According to ML-r2SCAN, Mg3N6Ti2Zr (space group C2/m) (remark: without LO-TO splitting) has a top zone-centre optical mode of 686 cm^-1. At the ML-r²SCAN+U level, Mn2NiO6Pd (space group Cc) (remark: without LO-TO splitting) shows a top zone-centre optical mode of 649 cm^-1. At the ML-r²SCAN+rVV10 level, GaS3Sc (space group Cmc21) (remark: without LO-TO splitting) shows a top zone-centre optical mode of 402 cm^-1. According to ML-r2SCAN, B2Li2Se5 (space group C2/c) (remark: without LO-TO splitting) has a top zone-centre optical mode of 661 cm^-1. At the ML-B3LYP level, BeZn2O3 (space group Cc) (remark: without LO-TO splitting) shows a top zone-centre optical mode of 724 cm^-1. According to ML-r²SCAN+U, As2CoHfO8 (space group P21/m) (remark: without LO-TO splitting) has a top zone-centre optical mode of 968 cm^-1. According to ML-r2SCAN, In4Lu2O12Sn3 (space group P-1) (remark: without LO-TO splitting) has a top zone-centre optical mode of 653 cm^-1. According to ML-HSE06, Cu2HfO4 (space group P2/c) (remark: without LO-TO splitting) has a top zone-centre optical mode of 721 cm^-1.